# Machine-learning estimates for known or invented materials

Formula	Functional	Unrelaxed W_sep [J m⁻²]
tantalum carbide (100)–single-layer WSSe (S side down) interface	ML-r²SCAN+rVV10	0.67
monolayer ZrNCl on TaSe2	ML-r²SCAN+rVV10	0.23